Rough figures, taken from calculations and perturbed at random

Calculations on a F-for-O substitution neighboring H at an interstitial site in wurtzite zinc(II) oxide in P63mc with approximate HSE06 hybrid DFT (remark: F_O–H_i(+2) is lower with its parts further apart) yield a transition level above valence band (+2/0) of 2.68 eV.

Calculations on In on Si's site next to interstitial Na in diamond cubic Si in Fd-3m with approximate HSE06 hybrid DFT yield a binding energy (positive if they attract) (Fermi level at mid-gap) of 0.86 eV.

With approximate r2SCAN meta-GGA, we obtain for Ru hopping between interstitial positions in rhombohedral yttrium oxyfluoride in R-3m (doubly positive) (remark: r2SCAN's barrier changed by +0.42 eV from the smaller supercell to the larger, so it may not be converged in the cell's size; In r2SCAN the search met a form with two or more host atoms on other elements' sites, 3.0 eV under the path's top; If the spin changes on the way, to 2 unpaired electrons, the barrier in r2SCAN could be as low as 4.18 eV; If the spin changes on the way, to 2 unpaired electrons, the barrier in HSE06 could be as low as 4.18 eV) a migration barrier (within the (0 0 1) plane) of 4.41 eV.

Calculations on Sn migration by the vacancy mechanism in Nb in Im-3m (bcc, on Nb's site, paired with a vacancy of Nb) with approximate r2SCAN meta-GGA yield a migration barrier (in all three dimensions) of 0.33 eV.

Calculations on Ca hopping between interstitial positions in diamond-cubic germanium in Fd-3m (doubly positive) with approximate HSE06 hybrid DFT yield a migration barrier (in all three dimensions) of 1.13 eV.

With approximate HSE06 hybrid DFT, we obtain for a Zr-for-In substitution neighboring an In vacancy in bixbyite indium(III) oxide in Ia-3 a binding energy (positive if they attract) (between neutral defects) of 1.4 eV.

With approximate HSE06 hybrid DFT, we obtain for S on O's site next to Zr on Hf's site in monoclinic HfO2 in P21/c (remark: S_O–Zr_Hf(+6) has rearranged away from the named sites; S_O–Zr_Hf(+6) may not be converged) a transition level above valence band (+6/+4) of 0.68 eV.

Calculations on an Al-for-Ti substitution neighboring a F-for-O substitution in rutile titania with approximate HSE06 hybrid DFT (remark: sensitive to the host's soft mode) yield a binding energy (positive if they attract) (Al_Ti(0) + F_O(+1) → Al_Ti–F_O(+1)) of 0.27 eV.

Calculations on an As-for-Si substitution neighboring a P-for-Ge substitution in zinc-blende Si0.5Ge0.5 (an ordered alloy) with approximate HSE06 hybrid DFT (remark: As_Si–P_Ge(+2) can rearrange into a lower defect; As_Si–P_Ge can rearrange into a lower defect) yield a transition level above valence band (+2/+1) of 0.93 eV.

Calculations on diffusion of the Mg_Ga-V_Ga complex in wurtzite gallium(III) nitride in P63mc (net charge -4) with approximate HSE06 hybrid DFT (remark: The guest and the vacancy have formal charges of one sign, so they may repel, and be kept together only by the definition) yield a migration barrier (within the (0 0 1) plane) of 2.37 eV.

With approximate HSE06 hybrid DFT, we obtain for B on Ga's site next to O on As's site in zinc-blende GaAs in F-43m (remark: B_Ga–O_As(-3) has rearranged away from the named sites) a transition level above valence band (-1/-3) of 0.86 eV.

With approximate HSE06 hybrid DFT, we obtain for As vacancy in cubic BAs in F-43m (remark: v_As(0) can rearrange into a lower defect; v_As(-1) can rearrange into a lower defect) a transition level above valence band (0/-1) of 1.14 eV.

With approximate HSE06 hybrid DFT, we obtain for Al on Zn's site next to F on O's site in InGaZnO4 in P2/m (an ordered alloy) a binding energy (positive if they attract) (Fermi level at the valence band's top) of -0.02 eV.

Calculations on a S-for-P substitution neighboring a Si-for-In substitution in zinc-blende indium(III) phosphide with approximate HSE06 hybrid DFT yield a binding energy (positive if they attract) (S_P(+1) + Si_In(+1) + e⁻ → S_P–Si_In(+1)) of -0.68 eV.

Calculations on Si on Al's site next to a vacancy of O in rhombohedral LaAlO3 in R-3c with approximate HSE06 hybrid DFT yield a binding energy (positive if they attract) (Fermi level at the conduction band's bottom) of -0.15 eV.

With approximate r2SCAN meta-GGA, we obtain for O hopping between interstitial positions in bulk 2H-molybdenum disulphide in P63/mmc (net charge 0) a migration barrier (within the (0 0 1) plane) of 1.37 eV.

With approximate r2SCAN meta-GGA, we obtain for C hopping between interstitial positions in rutile germania in P42/mnm (net charge +4) a migration barrier (along [0 0 1]) of 1.47 eV.

With approximate HSE06 hybrid DFT, we obtain for a C-for-N substitution neighboring a B vacancy in zinc-blende boron nitride (remark: C_N–v_B can rearrange into a lower defect) a binding energy (positive if they attract) (C_N(0) + v_B(0) → C_N–v_B(0)) of 2.22 eV.

Calculations on an Al-for-Si substitution neighboring a Sc-for-Si substitution in 4H-silicon carbide in P63mc with approximate HSE06 hybrid DFT yield a transition level above valence band (-1/-2) of 1.28 eV.

Calculations on W hopping between interstitial positions in hexagonal lanthana in P-3m1 (doubly positive) with approximate HSE06 hybrid DFT yield a migration barrier (within the (0 0 1) plane) of 1.79 eV.

Calculations on Ta on Hf's site next to Y on Hf's site in HfZrO4 in Pc (an ordered alloy) with approximate HSE06 hybrid DFT yield a binding energy (positive if they attract) (between neutral defects) of 4.28 eV.

With approximate HSE06 hybrid DFT, we obtain for a Cl-for-O substitution neighboring an O vacancy in alpha-aluminum oxide in R-3c (remark: the host may rearrange around Cl_O–v_O(-1); the host may rearrange around Cl_O–v_O(-2); a lower state of Cl_O–v_O(-2) may be missing) a transition level above valence band (-1/-2) of 7.96 eV.

Calculations on Zr migration by the vacancy mechanism in SnO2 in P42/mnm (rutile, on Sn's site, paired with a vacancy of Sn, charge -4) with approximate HSE06 hybrid DFT yield a migration barrier (in all three dimensions) of 3.06 eV.

With approximate HSE06 hybrid DFT, we obtain for an As-for-Si substitution neighboring an O vacancy in low quartz (silicon dioxide) a transition level above valence band (0/-1) of 5.39 eV.

With approximate r2SCAN meta-GGA, we obtain for Ti hopping between interstitial positions in zinc-blende ZnSe in F-43m (singly positive, unpaired electrons: 3) (remark: The search reached its limit of time before it had tried every likely hop, so a lower path is likelier than usual; If the spin changes on the way, to 1 unpaired electrons, the barrier in r2SCAN could be as low as 1.28 eV) a migration barrier (in all three dimensions) of 2.02 eV.

With approximate HSE06 hybrid DFT, we obtain for N on O's site next to O on N's site in Si2N2O in Cmc21 a binding energy (positive if they attract) (N_O(-1) + O_N(+1) → N_O–O_N(0)) of 1.1 eV.

Calculations on Fe hopping between interstitial positions in bixbyite yttria in Ia-3 (triply positive, unpaired electrons: 5) with approximate HSE06 hybrid DFT yield a migration barrier (in all three dimensions) of 1.24 eV.

With approximate HSE06 hybrid DFT, we obtain for an Al-for-Zn substitution neighboring an Al-for-Zn substitution in zinc-blende ZnS in F-43m a binding energy (positive if they attract) (between neutral defects) of 0.32 eV.

With approximate HSE06 hybrid DFT, we obtain for diffusion of the N_O-V_O complex in tetragonal stannous oxide in P4/nmm (singly negative) (remark: In r2SCAN, at the highest saddle, a mostly filled level lies 0.15 eV above the host's conduction edge, so with that method's gap the defect may not hold this charge there) a migration barrier (within the (0 0 1) plane) of 1.93 eV.

With approximate HSE06 hybrid DFT, we obtain for a Ca-for-Al substitution neighboring a Hf-for-Al substitution in wurtzite aluminum nitride a binding energy (positive if they attract) (Ca_Al(+1) + Hf_Al(+1) → Ca_Al–Hf_Al(+2)) of -0.27 eV.

Calculations on a Na-for-Cd substitution neighboring a Te vacancy in zinc-blende cadmium telluride with approximate HSE06 hybrid DFT yield a binding energy (positive if they attract) (Na_Cd(-1) + v_Te(0) → Na_Cd–v_Te(-1)) of 0.79 eV.

Calculations on a F-for-O substitution neighboring a Ti-for-Hf substitution in zircon-type hafnium orthosilicate with approximate HSE06 hybrid DFT (remark: some electrons of F_O–Ti_Hf(-4) may be the host's own) yield a transition level above valence band (-3/-4) of 7.54 eV.